{"formula": "Ra2Hf6Al8Pd3O32", "sg": "No. 14", "xc": "ML-r²SCAN+U and HSE06", "electronic part of the relative permittivity (ε_el)": 3.96}